Properties predicted by machine learning for real and hypothetical materials (not simulated directly):

Task: estimate the ML-r2SCAN+rVV10 result for BaCdBi3Sb2 (P63/m).
Answer: elastic constant C11 51 GPa